# Neural-network predictions for known or invented materials

Q: What does ML-DD-RSH-CAM give for a Li_Sr center in triclinic SrY₂Si₃O₁₀ (P1̄) (remark: further charges may be stable)?
A: The (0/-1) thermodynamic transition level above the valence band edge is 2.63 eV.

Q: What does ML-HSE06 give for a S_Mg center in orthorhombic magnesium cadmium sulfide MgCd₂S₃ (Cmc2₁) (remark: further charges may be stable)?
A: The (+1/0) thermodynamic transition level above the valence band edge is 0.95 eV.

Q: What does ML-HSE06 give for orthorhombic Er-Au-Fe compound Er₂Au₂Fe (Cmm2) (remark: 4f levels left out)?
A: The estimated E_gap is 0.00 eV.

Q: What does ML-r2SCAN+U give for orthorhombic NaRbRhMo₂O₃(IrO₄)₃ (Pmmn)?
A: The estimated E_gap is 0.00 eV.

Q: What does ML-G0W0 with spin-orbit coupling give for monoclinic cesium bismuth neptunium sulfide Cs₂Bi₂NpS₆ (C2/m)?
A: The estimated E_gap is 2.37 eV.

Task: estimate the ML-r2SCAN result for Sr2N3AuSn4 (P-4m2).
Answer: plasma frequency 3.76 eV

Task: estimate the ML-r2SCAN result for trigonal Mg₂ZnSbAs (P3m1).
Answer: ε_inf 12.6

Task: estimate the ML-r2SCAN+rVV10 result for cubic magnesium selenide (Fm3̄m).
Answer: E_f -1.48 eV/atom